Estimated by a model fitted to DFT

LaAlO3 (space group #167), interstitial As diffusion, rhombohedral, 5+ charge state
functional: ML-r²SCAN
migration barrier: 2.74 eV

ZrO2 (space group #137), interstitial S diffusion, tetragonal, 2- charge state
functional: ML-estimated r²SCAN
migration barrier: 1.31 eV

SnO (space group P4/nmm), Zr migration by the interstitial mechanism, tetragonal, charge +3
functional: surrogate HSE06
migration barrier: 1.31 eV

Sc2O3 (space group #206), interstitial W diffusion, bixbyite, 2+ charge state
functional: ML-r²SCAN
migration barrier: 1.96 eV

ZnS (space group #216), interstitial Hf diffusion, zinc-blende, 2+ charge state
functional: estimated HSE06
migration barrier: 1.36 eV

SiC (space group #186), diffusion of the Cd_Si-V_Si complex, 4H, 4- charge state
functional: estimated r²SCAN
migration barrier: 3.63 eV

LiTaO3 (space group R3c), Ge migration by the interstitial mechanism, rhombohedral, charge +2
functional: ML-estimated r²SCAN
migration barrier: 1.72 eV

ZnTe (space group #216), interstitial Pt diffusion, zinc-blende, neutral charge state
functional: estimated HSE06
migration barrier: 0.66 eV

GeO2 (space group #136), diffusion of the Ba_Ge-V_Ge complex, rutile, 6- charge state
functional: estimated HSE06
migration barrier: 2.66 eV

TiC (space group Fm-3m), Ge migration by the vacancy mechanism, rock-salt, on C's site, paired with a vacancy of C
functional: estimated r²SCAN
migration barrier: 4.81 eV

In2O3 (space group #206), interstitial Fe diffusion, bixbyite, neutral charge state
functional: ML-predicted r²SCAN
migration barrier: 0.68 eV

BN (space group #216), interstitial La diffusion, zinc-blende, 3+ charge state
functional: ML-predicted r²SCAN
migration barrier: 2.93 eV

ZnO (space group #186), interstitial C diffusion, wurtzite, 2- charge state
functional: surrogate HSE06
migration barrier: 1.56 eV

La2O3 (space group P-3m1), Nb migration by the interstitial mechanism, hexagonal, charge +5
functional: ML-HSE06
migration barrier: 1.59 eV

HfO2 (space group #29), interstitial Br diffusion, polar orthorhombic, 3+ charge state
functional: surrogate r²SCAN
migration barrier: 1.67 eV

GaAs (space group #216), diffusion of the Ta_Ga-V_Ga complex, zinc-blende, 4- charge state
functional: ML-estimated HSE06
migration barrier: 2.14 eV

Al2O3 (space group C2/m), Ru migration by the interstitial mechanism, θ-phase, charge +3
functional: estimated r²SCAN
migration barrier: 1.28 eV

CaF2 (space group #225), diffusion of the Sb_Ca-V_Ca complex, fluorite-type, 1- charge state
functional: ML-predicted r²SCAN
migration barrier: 2.23 eV

Y2O3 (space group #206), diffusion of the Ga_O-V_O complex, bixbyite, 1+ charge state
functional: ML-estimated HSE06
migration barrier: 2.51 eV

BeO (space group P63mc), Br migration by the interstitial mechanism, wurtzite, charge -1
functional: estimated r²SCAN
migration barrier: 1.88 eV

Ga2O3 (space group #12), diffusion of the C_Ga-V_Ga complex, β-phase, 2- charge state
functional: estimated HSE06
migration barrier: 3.15 eV

BAs (space group #216), diffusion of the Ge_B-V_B complex, zinc-blende, neutral charge state
functional: ML-r²SCAN
migration barrier: 3.89 eV

Y3Al5O12 (space group Ia-3d), S migration by the vacancy mechanism, garnet, on O's site, paired with a vacancy of O, charge 0
functional: surrogate HSE06
migration barrier: 3.76 eV

MgO (space group #225), interstitial N diffusion, rock-salt, 3- charge state
functional: ML-HSE06
migration barrier: 2.19 eV

GaP (space group F-43m), F migration by the vacancy mechanism, zinc-blende, on P's site, paired with a vacancy of P, charge -1
functional: surrogate r²SCAN
migration barrier: 2.59 eV

Ge (space group #227), diffusion of the Sb_Ge-V_Ge complex, diamond-cubic, 1+ charge state
functional: ML-HSE06
migration barrier: 0.98 eV

AlN (space group #186), interstitial Hf diffusion, wurtzite, 4+ charge state
functional: surrogate HSE06
migration barrier: 1.94 eV

MoS2 (space group #194), interstitial He diffusion, bulk 2H, 2+ charge state
functional: ML-estimated HSE06
migration barrier: 0.98 eV

C (space group #227), diffusion of the As_C-V_C complex, diamond-cubic, 1+ charge state
functional: ML-r²SCAN
migration barrier: 8.83 eV

TiO2 (space group #141), interstitial W diffusion, anatase, 2+ charge state
functional: surrogate r²SCAN
migration barrier: 1.84 eV

NiSi (space group #62), diffusion of the Be_Ni-V_Ni complex, orthorhombic
functional: ML-predicted r²SCAN
migration barrier: 2.12 eV

YOF (space group #166), interstitial Ta diffusion, rhombohedral, 3+ charge state
functional: ML-r²SCAN
migration barrier: 2.13 eV